Machine-learning estimates, not calculations

- cubic Sc2O3 (space group Ia-3), Hf on Sc's site next to P on Sc's site: surrogate HSE (remark: shallow levels aren't counted) E$_{CBM}$ - E(+/-) 1.12 eV
- tetragonal SrTiO$_{3}$, zinc–gallium defect pair ($\mathrm{Zn_{Sr}}$–$\mathrm{Ga_{Ti}}$): ML-HSE (remark: shallow levels aren't counted) E$_{CBM}$ - E(+/-) 2.89 eV